Crystal	Space group	Case	Method	E_surf [J/m^2]
CaAgBiS3	P21/m	(10-1) face	ML-r²SCAN	0.39
Nb2RhP2	P4/mnc	(101) face	ML-PBEsol	1.80